Approximate values from a learned model for real and hypothetical materials (not first-principles results):

ML-r²SCAN with HSE06 band edges run on ScRh on InP(001) (remark: this method failed a lab check) finished: electron barrier height = 0.2 eV
ML-r²SCAN with HSE06 band edges run on ZrW2/silicon(111) stack (remark: this method failed a lab check) finished: electron barrier height = 0.3 eV
ML-r²SCAN with HSE06 band edges run on nitinol/germanium(100) stack (remark: this method failed a lab check) finished: electron barrier height = 0.4 eV
ML-r²SCAN with HSE06 band edges run on HfPd3/InGaAs2(110) stack (remark: this method failed a lab check) finished: electron barrier height = 0.0 eV
ML-r²SCAN with HSE06 band edges run on ScZn12/InGaP2(001) stack (remark: this method failed a lab check) finished: electron barrier height = 0.6 eV
ML-r²SCAN with HSE06 band edges run on Y3Au2/zinc oxide (0001) stack (remark: this method failed a lab check) finished: electron barrier height = -0.3 eV
ML-r²SCAN with HSE06 band edges run on niobium monoxide/silicon(100) stack, with segregated Hf (remark: this method failed a lab check) finished: electron barrier height = 0.4 eV
ML-r²SCAN with HSE06 band edges run on cobalt/zinc oxide (10-10) stack (remark: this method failed a lab check) finished: electron barrier height = 0.2 eV
ML-r²SCAN with HSE06 band edges run on Y2In on AlN(10-10) (remark: this method failed a lab check) finished: electron barrier height = 2.5 eV
ML-r²SCAN with HSE06 band edges run on lanthanum dihydride/4H-SiC(0001) stack (remark: this method failed a lab check) finished: electron barrier height = 0.9 eV
ML-r²SCAN with HSE06 band edges run on ScB12 on Si(111) (remark: this method failed a lab check) finished: electron barrier height = 0.4 eV
ML-r²SCAN with HSE06 band edges run on CaMg2/3C-SiC(110) stack (remark: this method failed a lab check) finished: electron barrier height = 0.7 eV